Formula & Symmetry & Method & ε(0) \\
\hline
RhFeO3 & C2/c & ML-r²SCAN+U and HSE06 & 14.7 \\
PdGa$_2$O$_5$ & #15 & ML-r2SCAN & 14.8 \\
CsNa3P4F12·4H2O & Imm2 & ML-r2SCAN & 4.50 \\
ScTaO3 & R-3 & ML-r²SCANh & 17.9 \\
Na9Ge2Te3P3Se12 & P213 & ML-HSE06+D3 & 10.6 \\
Cu$_2$Ti$_4$O$_9$ & #146 & ML-PBEsol+U & 36.4 \\
K$_2$Pu$_2$ZrSe$_6$ & #12 & ML-r²SCAN+rVV10 and HSE06 & 13.6 \\
Cs$_2$GeCl$_4$ & #62 & ML-r²SCAN+U+rVV10 and HSE06 & 8.5 \\
BaZnS2O8 & P-3m1 & ML-r2SCAN & 9.4 \\
Tl2MnCrF6 & I4/mmm & ML-r²SCAN+U and HSE06 & 20.7 \\
Al$_3$GaC$_6$N$_{12}$ & #156 & ML-r2SCAN & 7.6 \\
Sr$_3$Ga$_2$N$_4$ & #52 & ML-r2SCAN & 20.0 \\